All results below come from a machine-learned surrogate that estimates what the named method would give; none is a calculation or measurement. Some random noise has been added.

Within surrogate HSE06, the binding energy (neutral pair relative to its separate neutral parts, positive if bound) for the first-neighbour pair formed by one S atom in an interstitial position and an extra Hf atom between lattice sites in Ge (Fd-3m) comes to about 1.1 eV.
What does surrogate HSE06 give for the defect-pair binding energy (all species neutral, positive for attraction) of an interstitial C atom paired with one Zn atom in place of a host Ge atom at nearest-neighbour distance in SiGe? 1.2 eV.
Evaluating the total vacancy-dopant binding energy for a vacancy whose nearest neighbours include three Al in Ge (remark: all defects neutral) with surrogate HSE06 gives 1.4 eV.
With exchange and correlation described by surrogate HSE06, the neutral-pair binding energy for the 1NN complex of Ni occupying one Si site with interstitial Au in SiGe, ordered as zinc blende (the real alloy is random) is 1.6 eV.
For one Zn atom in an interstitial position bound to a single As3V defect in Si, surrogate HSE06 gives the sequential binding energy (energy with which the preformed neutral cluster holds one further neutral interstitial) as 4.7 eV.
Within surrogate HSE06, the incremental interstitial binding energy for interstitial Zn bound to a monovacancy with one Te substituted in its first shell in Ge (remark: all defects neutral) comes to 3.71 eV.
Applied to the nearest-neighbour configuration of substitutional N and one Cu atom in place of a host Ge atom in germanium, surrogate HSE06 gives the binding energy (energy released when two neutral defects form a neutral pair) as 1.5 eV.
For the B_Si substitutional defect paired with a single Zn interstitial at nearest-neighbour distance in Si (remark: all defects neutral), we find the surrogate HSE06 pair binding energy to be about 1.3 eV.
For the stepwise interstitial binding energy for a monovacancy with one C substituted in its first shell in Si after capturing interstitial Cu (remark: all defects neutral), the surrogate HSE06 value is 4.17 eV.
Estimated defect binding energy (pair and separate parts all uncharged, positive means bound) for Al at an interstitial site and a single Na interstitial side by side in germanium (surrogate HSE06): 1.1 eV.
For one Ag atom in an interstitial position directly beside substitutional Zn on the Si site in SiGe, ordered as zinc blende (the real alloy is random), surrogate HSE06 gives the neutral-state binding energy as 1.6 eV.
Turning to a substitutional Au atom and one Cl atom in an interstitial position side by side in Ge (Fd-3m), the surrogate HSE06 binding energy (cost of moving the two defects far apart, all species neutral) amounts to about 0.6 eV.
In the surrogate HSE06 description of a single Ta atom replacing Ge and the Ni_Ge substitutional defect in adjacent positions in the SiGe, ordered as zinc blende (the real alloy is random) lattice, the complex binding energy (sum of the two neutral formation energies minus that of the neutral pair) is 1.8 eV.
